Surrogate-model predictions

[estimated r2SCAN+rVV10] C40 NbGe2(10-10)/cubic LiBr(100) junction (remark: this method failed a lab check: work of separation): work of separation = 0.59 J/m²